# Output of a DFT surrogate for possibly hypothetical materials (not simulated directly)

When a (100)-oriented surface of B3 Na1 O5 in Pna2_1 is calculated with ML-DFT-r2SCAN, the ionization potential is 6.7 eV.

When La3 O7 Tc1 in P-1 is calculated with ML-DFT-HSE06, the predicted energy band gap is 1.7 eV.

When Au1 F6 Y1 in R-3 (at a temperature of 300 K) is calculated with ML-DFT-r2SCAN, the phonon thermal conductivity of the isotopically pure crystal is 1.9 W m⁻¹ K⁻¹.

When a (100)-oriented surface of B6 Hf1 W4 in Cmmm is calculated with ML-DFT-r2SCAN, the work function φ is 4.5 eV.

When the SrHfO3/BiAlxSc1−xO3 (x = 0.25) interface, pseudomorphic on GdScO3(001) is calculated with an ML model of a dielectric-dependent hybrid + spin-orbit coupling (remark: this method failed a lab check), the CBO (BiAl0.25Sc0.75O3 − SrHfO3) is -1.6 eV.

We ran ML-DD-RSH-CAM on the point defect H_i in monoclinic SrNb2O6 (remark: further charges may be stable) and found that its (0/+1) donor level above the valence band is 5.0 eV.

When Ag3 Al10 Sb3 Sr3 Ti2 in Ima2 is calculated with ML-DFT-r2SCAN, the predicted energy band gap is 0.0 eV.

When Si2 Sn1 Zr3 in P6/mmm is calculated with ML-r2SCAN+rVV10, the bulk modulus is 119 GPa.

When the Al0.25Ga0.75As0.5625P0.1875Sb0.25/GaP interface, pseudomorphic on GaAs(001) is calculated with ML-HSE06 + spin-orbit coupling (remark: this method failed a lab check), the CBO (GaP − Al0.25Ga0.75As0.5625P0.1875Sb0.25) is -0.3 eV.

When the point defect v_Mg^0 in Al1 B2 Mg2 Ru5 in P4/mbm (Mg-rich chemical potentials) is calculated with ML-DFT-r2SCAN, the defect formation energy is 3.1 eV.

When a Fddd Ag2SO4(011)/R-3m Bi2Te2S(0001) stack is calculated with ML-r2SCAN+rVV10 (remark: this method failed a lab check), the work of separation is 0.5 J m-2.

We ran ML-DFT-r2SCAN on Hf3TaAs4 in R-3m and found that its plasma frequency ωp is 4.8 eV.

We ran ML-DFT-r2SCAN on Pt6Ga5Sn in P-62m and found that its E_form is -0.6 eV/atom.

We ran ML-r2SCAN+rVV10 on amorphous Si62Ca22B16 oxide (remark: a learned potential made the glass) and found that its elastic modulus is 59 GPa.

We ran ML-DFT-r2SCAN on the (001) surface of V12Sn3Bi in Pmmm and found that its r2SCAN Ead(CO) is -3.2 eV.

When the point defect Mg_Ga in Ga3 O14 Sb1 Si2 Sr3 in P321 is calculated with ML-DFT-HSE06 (remark: further charges may be stable), the (−1/0) acceptor level above the valence band is 1.1 eV.

When Pd(111) on Al2SiO5(101) (andalusite structure) is calculated with ML-r2SCAN+rVV10 with HSE06 band edges, the φBn is 3.5 eV.

When Mn2 O27 Ti1 W7 in C2/c is calculated with ML-r2SCAN+U and HSE06, the clamped-ion dielectric permittivity ε(∞) is 4.9.

We ran ML-DFT-r2SCAN on Al1 Ca2 Pt3 Si4 in Pm and found that its modulus of elasticity in shear is 47 GPa.

When Ba3 Mo4 N16 Sr9 in Pbca is calculated with ML-DFT-r2SCAN, the r2SCAN electronic dielectric constant is 5.2.

We ran ML-r2SCAN+rVV10 on P4/mbm Nb3B2(110) on P-62m TaN(11-20) (remark: this method failed a lab check) and found that its work of separation is 4.3 J m-2.

When the point defect B_Ge in Ge1 S2 in P2_1/c is calculated with an ML model of the study of a defect (r2SCAN+rVV10, against HSE06's band edges) (remark: further charges may be stable), the ΔHf of the defect at EF = E_VBM + Eg/2 in its most favorable growth limit is 0.7 eV.

When Fr1 In1 O2 in C2/c is calculated with ML-DFT-HSE06, the predicted energy band gap is 3.1 eV.

When a (10-10)-oriented surface of B1 W4 Zr9 in P6_3/mmc is calculated with an ML model of the study of adsorption in HSE06 (starting from r2SCAN's structures), the HSE06 adsorption energy of H is -1.3 eV.